Estimated by a model fitted to DFT

We ran ML-estimated HSE06 on the chlorine–sulfur complex (Cl$_\text{C}$–S$_\text{C}$) in 3C-SiC (#216) (remark: shallow levels aren't counted) and found that its charge-state transition level (4+/3+) referenced to the VBM is 0.72 eV.

We ran ML-predicted HSE06 on the bromine–lithium complex (Br$_\text{O}$–Li$_\text{i}$) in monoclinic HfO$_2$ and found that its pairing energy (neutral pair from neutral constituents, positive means attraction) is 0.84 eV.

When the beryllium–vacancy complex (Be$_\text{In}$–V$_\text{O}$) in bixbyite In$_2$O$_3$ is calculated with ML-HSE06, the pairing energy (Be$_\text{In}$[0] + V$_\text{O}$[2+] -> (Be$_\text{In}$-V$_\text{O}$)[2+], positive means attraction) is 1.12 eV.

When the magnesium–antimony complex (Mg$_\text{Si}$–Sb$_\text{Si}$) in tetragonal HfSiO$_4$ (#141) is calculated with ML-HSE06, the pairing energy (E$_F$ = E$_v$ + E$_g$/2, positive means attraction) is 0.68 eV.

We ran ML-r2SCAN on As$_\text{i}$ migration in cubic Y$_3$Al$_5$O$_{12}$ (#230) (garnet, charge state +5) and found that its migration barrier is 1.59 eV.

We ran surrogate HSE06 on the vacancy–potassium complex (V$_\text{Si}$–K$_\text{i}$) in low quartz (SiO$_2$) (remark: shallow levels aren't counted) and found that its charge-state transition level (0/1−) referenced to the VBM is 3.03 eV.

We ran ML-HSE06 on the sodium–lithium complex (Na$_\text{Zr}$–Li$_\text{i}$) in monoclinic ZrO$_2$ (#14) and found that its pairing energy (Fermi level at the host's own trapped hole's level, positive means attraction) is 0.22 eV.

We ran ML-estimated HSE06 on the iron–germanium complex (Fe$_\text{Al}$–Ge$_\text{Al}$) in AlN and found that its pairing energy (neutral pair from neutral constituents, positive means attraction) is 2.46 eV.

When the phosphorus–tungsten complex (P$_\text{Zn}$–W$_\text{Zn}$) in ZnSe is calculated with ML-HSE06 (remark: shallow levels aren't counted), the charge-state transition level (0/1−) referenced to the VBM is 1.92 eV.

We ran ML-HSE06 on the lutetium–tantalum complex (Lu$_\text{Ti}$–Ta$_\text{Ti}$) in anatase (TiO$_2$) and found that its pairing energy (Lu$_\text{Ti}$[1−] + Ta$_\text{Ti}$[1+] -> (Lu$_\text{Ti}$-Ta$_\text{Ti}$)[0], positive means attraction) is 0.04 eV.

We ran ML-predicted HSE06 on Li on Be's site next to Zn on Be's site in wurtzite BeO (P63mc) (remark: shallow levels aren't counted) and found that its charge-state transition level (1+/0) referenced to the VBM is 0.5 eV.

We ran ML-r2SCAN on Cu$_\text{i}$ migration in cubic ZnS (#216) (zinc-blende, charge state +2) and found that its migration barrier is 0.46 eV.

When interstitial Ni next to interstitial O in zinc-blende SiGe (F-43m) (an ordered alloy) is calculated with ML-predicted HSE06 (remark: shallow levels aren't counted), the charge-state transition level (1+/0) referenced to the VBM is 0.05 eV.

When B on Al's site next to La on Al's site in alpha-Al2O3 (R-3c) is calculated with ML-estimated HSE06 (remark: shallow levels aren't counted), the charge-state transition level (1+/0) under the CBM is 6.83 eV.

We ran ML-HSE06 on N on O's site next to Ti on Ge's site in alpha-quartz GeO2 (P3121) (remark: shallow levels aren't counted) and found that its charge-state transition level (0/1−) under the CBM is 2.05 eV.

When the tellurium–manganese complex (Te$_\text{N}$–Mn$_\text{i}$) in beta-Si$_3$N$_4$ is calculated with ML-predicted HSE06, the pairing energy (Te$_\text{N}$[1+] + Mn$_\text{i}$[1+] -> (Te$_\text{N}$-Mn$_\text{i}$)[2+], positive means attraction) is -0.27 eV.